Neural-network predictions for materials that may not exist (not first-principles results)

Q: What does ML-r2SCAN shifted to the HSE06 gap give for InK3O8 (space group I4/mmm, tetragonal)?
A: The refractive index at 589 nm for light polarized along c is 1.6.

Task: estimate the ML-r2SCAN shifted to the HSE06 gap+SOC result for Sr2CsCl5 (space group Immm, orthorhombic).
Answer: refractive index at 589 nm for light polarized along c 1.7